Estimated by a model fitted to DFT

formula  symmetry  system  functional  remark  result
ZnSe  -  Mn in interstitial configuration carrying total charge +2, zinc-blende  estimated r2SCAN  -  migration barrier 0.54 eV
zinc-blende InP  -  As_In-In_i complex  ML-HSE06  shallow levels aren't counted  distance of the +3/+1 level below the conduction band 0.89 eV
cubic BAs  -  W occupying one B site in the first coordination shell of the H_i defect  ML-estimated HSE06  -  complex binding energy for total charge +2 1.7 eV
wurtzite ZnO  -  1NN complex of one Al atom in place of a host Zn atom with Ta on the Zn sublattice  surrogate HSE06  shallow levels aren't counted  ε(+3/+2) referenced to the valence band edge 1.77 eV
GaAs  F-43m  Fe in interstitial configuration, q = +2, zinc-blende  ML-HSE06  -  long-range migration barrier 0.6 eV
monoclinic ZrO2  P21/c  H interstitial paired with I substituting for O at nearest-neighbour distance  ML-predicted HSE06  -  binding energy (positive if they attract) (I_O(+1) + H_i(+1) → I_O–H_i(+2)) 0.12 eV
4H-SiC  P63mc  Li interstitial as a nearest neighbour of substitutional C on the Si site  estimated HSE06  -  charge-neutral pair binding energy 0.66 eV
Si2N2O  Cmc21  Ga on Si's site next to Li on Si's site  ML-HSE06  -  binding energy for Ga_Si(-1) + Li_Si(-2) → Ga_Si–Li_Si(-3) -1.03 eV
wurtzite GaN  P63mc  Ga on N's site next to interstitial Cr  ML-estimated HSE06  -  energy gain upon Ga_N(+2) + Cr_i(+2) → Ga_N–Cr_i(+4) -0.24 eV
GeO2  -  diffusing Te interstitials carrying total charge -2, α-quartz  estimated r2SCAN  -  migration barrier 0.65 eV
bulk 2H-MoS2  -  Al on the Mo sublattice and Cu at a site normally held by Mo on neighbouring sites  ML-estimated HSE06  -  binding energy of the complex formed via Al_Mo(-1) + Cu_Mo(0) → Al_Mo–Cu_Mo(-1) 0.59 eV
HfSiO4  -  +2 state of the Mn interstitial, zircon-type  ML-r2SCAN  -  migration enthalpy 0.41 eV